Neural-network predictions for real and hypothetical materials (not calculations).

At the ML-r2SCAN+rVV10 with HSE06 band edges level, BiOBr monolayer contacted by graphite (remark: this method failed a lab check) shows an electron barrier of -0.17 eV.

At the ML-r2SCAN+rVV10 with HSE06 band edges level, ZrS2 monolayer contacted by NbC(100) (remark: this method failed a lab check) shows an electron barrier of 0.31 eV.

According to ML-r2SCAN+rVV10 with HSE06 band edges, ZrS2 monolayer contacted by Ta(100) (remark: this method failed a lab check) has an electron barrier of 0.66 eV.

At the ML-r2SCAN+rVV10 with HSE06 band edges level, ZrS3 monolayer contacted by VSe2 (remark: this method failed a lab check) shows an electron barrier of 0.55 eV.

According to ML-r2SCAN+rVV10 with HSE06 band edges, BiOI monolayer contacted by Sb(01-12) (remark: this method failed a lab check) has an electron barrier of -0.31 eV.

At the ML-r2SCAN+rVV10 with HSE06 band edges level, HfS2 monolayer contacted by Ti3C2Cl2 (remark: this method failed a lab check) shows an electron barrier of 0.24 eV.

At the ML-r2SCAN+rVV10 with HSE06 band edges level, ZrSe2 monolayer contacted by TiC(100) (remark: this method failed a lab check) shows an electron barrier of 0.25 eV.

At the ML-r2SCAN+rVV10 with HSE06 band edges level, TiS3 monolayer contacted by Sc(10-10) (remark: this method failed a lab check) shows an electron barrier of -0.01 eV.

At the ML-r2SCAN+rVV10 with HSE06 band edges level, SnS2 monolayer contacted by ZrSiTe (remark: this method failed a lab check) shows an electron barrier of 0.30 eV.

At the ML-r2SCAN+rVV10 with HSE06 band edges level, ZrSe2 monolayer contacted by Cd(10-10) (remark: this method failed a lab check) shows an electron barrier of 0.23 eV.

At the ML-r2SCAN+rVV10 with HSE06 band edges level, WSSe monolayer (S side down) contacted by Zn(10-10) (remark: this method failed a lab check) shows an electron barrier of 0.50 eV.

At the ML-r2SCAN+rVV10 with HSE06 band edges level, ZrSe3 monolayer contacted by Ru(0001) (remark: this method failed a lab check) shows an electron barrier of 0.18 eV.

At the ML-r2SCAN+rVV10 with HSE06 band edges level, monolayer ZrNCl on Sb(01-12) (remark: this method failed a lab check) shows an electron barrier of 0.19 eV.

At the ML-r2SCAN+rVV10 with HSE06 band edges level, monolayer WS2 on Tl(0001) (remark: this method failed a lab check) shows an electron barrier of 0.28 eV.

At the ML-r2SCAN+rVV10 with HSE06 band edges level, ZrSe3 monolayer contacted by Co(0001) (remark: this method failed a lab check) shows an electron barrier of 0.20 eV.

According to ML-r2SCAN+rVV10 with HSE06 band edges, HfS2 monolayer contacted by PtTe2 (remark: this method failed a lab check) has an electron barrier of 0.25 eV.